Properties predicted by machine learning (not calculations).

Within ML-DFT-r2SCAN, Sc2SiNi12Ge7 [R-3m] is found to have an estimated energy gap of 0.00 eV.